{"compound": "NiMgSiO4", "space_group": "P4_2/m", "method": "ML-r²SCAN+U", "magnetisation [T]": 0.003}
{"compound": "Ni5Si", "space_group": "P4/mmm", "method": "ML-DFT-r2SCAN", "magnetisation [T]": 0.321}
{"compound": "Cu2FeAlO5", "space_group": "P2/c", "method": "ML-r²SCAN+U", "magnetisation [T]": 0.000}
{"compound": "Mn4Co4Te7Se", "space_group": "P21/m", "method": "ML-r²SCAN+rVV10", "magnetisation [T]": 0.116}
{"compound": "PbCu2O4", "space_group": "C2/c", "method": "ML-r²SCAN+U", "magnetisation [T]": 0.000}
{"compound": "Pb2MoF7", "space_group": "C2221", "method": "ML-r²SCAN+U", "magnetisation [T]": 0.184}
{"compound": "U2Tl3TeF18", "space_group": "R-3", "method": "ML-r²SCAN+U", "magnetisation [T]": 0.047}
{"compound": "NbAlIr", "space_group": "Imma", "method": "ML-DFT-r2SCAN", "magnetisation [T]": 0.041}
{"compound": "AgCoIr2O6", "space_group": "C2/m", "method": "ML-DFT-r2SCAN", "magnetisation [T]": 0.011}
{"compound": "Ra2Cu3O4Cl2", "space_group": "I4/mmm", "method": "ML-DFT-r2SCAN", "magnetisation [T]": 0.010}
{"compound": "MnAlHg", "space_group": "P21/m", "method": "ML-DFT-r2SCAN", "magnetisation [T]": 0.002}
{"compound": "Ni3Pt4Ga", "space_group": "I4/mmm", "method": "ML-DFT-r2SCAN", "magnetisation [T]": 0.373}
{"compound": "MnMg3O8", "space_group": "Cm", "method": "ML-r²SCAN+U", "magnetisation [T]": 0.038}
{"compound": "Cs4KPu3O12", "space_group": "Immm", "method": "ML-DFT-r2SCAN", "magnetisation [T]": 0.116}
{"compound": "Mg6Ir3Ru", "space_group": "P-1", "method": "ML-DFT-r2SCAN", "magnetisation [T]": 0.016}
{"compound": "Co2SnBi3P2O14", "space_group": "Pm", "method": "ML-r²SCAN+U", "magnetisation [T]": 0.005}